Neural-network predictions for possibly hypothetical materials:

We ran ML-r²SCAN on Pd3CrO in Pm-3m and found that its DOS at EF is 0.82 per eV per atom.
We ran ML-r²SCAN on intermetallic Y4PdBi2 in I4/mcm, #140 and found that its DOS at EF is 0.333 per eV per atom.
We ran ML-GGA-PBEsol on chromium lanthanum nitride (Cr4LaN5) in I4/m, #87 and found that its DOS at EF is 0.526 per eV per atom.
When Al7Tl14GaTe24S2 in R-3m is calculated with ML-r2SCAN+rVV10, the DOS at EF is 0.213 per eV per atom.
We ran ML-r²SCAN on As1 Ge1 Ni2 Y1 in P4/nmm, #129 and found that its DOS at EF is 0.420 per eV per atom.
We ran ML-optB86b-vdW on palladium tantalum sulfide (PdTa2S4) in Pmn21, #31 and found that its DOS at EF is 0.164 per eV per atom.
We ran ML-r2SCAN+rVV10 on cesium platinum selenide (CsPt3Se4) in Pm-3n, #223 and found that its DOS at EF is 0.417 per eV per atom.
When NbCrGa in I4mm is calculated with ML-r²SCAN, the DOS at EF is 0.268 per eV per atom.
We ran ML-r2SCAN+rVV10 on Zn9Ge6Sb17As2 in P2/m and found that its DOS at EF is 0.136 per eV per atom.
When Mg2Rh3Sn5 in Ibam is calculated with ML-r²SCAN, the DOS at EF is 0.366 per eV per atom.
We ran ML-r²SCAN on VTiPt4 in P4/mmm and found that its DOS at EF is 0.506 per eV per atom.
We ran ML-r²SCAN on intermetallic TmSc2Co9 in R-3m, #166 and found that its DOS at EF is 0.97 per eV per atom.